Ta8CaBa3O24 [P-31c, trigonal] | ML-r2SCAN | bulk modulus B: 114 GPa
largely disordered Ru3Zn/a-HfO2 interface, with 2 interfacial O atoms per nm² | ML-r2SCAN (remark: a learned potential made the glass) | W_sep (unrelaxed): 2.00 J/m²
TaRbOF2Cl2 [C2, monoclinic] | ML-r2SCAN+rVV10 | ΔE_f: -2.83 eV per atom
TiY3Si8 [R3m, rhombohedral] | ML-r2SCAN | predicted E_gap: 0.00 eV
amorphous SiO2/HfO2 with an oxide layer of 75% Sm and 25% Al | ML-r2SCAN (remark: a learned potential made the glass; this method failed a lab check; the HfO2 is largely crystalline) | threshold voltage shift: -0.389 V
LaAm2Mg3Be2H16 [P4/nmm] | ML-HSE06 | predicted E_gap: 0.37 eV
Bi8Al8S25 [I-42m, tetragonal] | ML-r2SCAN | average electron effective mass: 2.35 m0
VNb2 [P-3m1, trigonal] | ML-r2SCAN | bulk modulus B: 152 GPa